Ba2NiGa10 (I4/mmm, No. 139), Ga interstitial migration, path: the easiest | ML-r²SCAN on a learned potential's paths | Em 0.39 eV
AuGaO3 (R-3c, No. 167), Au vacancy diffusion, ion charge: 3, path: the easiest | ML-r²SCAN on a learned potential's paths | Em 2.37 eV
Cu2PdSiTe4 (I-42m, No. 121), Cu vacancy diffusion, ion charge: 1, path: the easiest | ML-r²SCAN on a learned potential's paths | Em 0.73 eV
SrAl12O19 (P63/mmc), O migration by the vacancy mechanism, charge: -2, path: the easiest | ML-r²SCAN on a learned potential's paths | Em 1.44 eV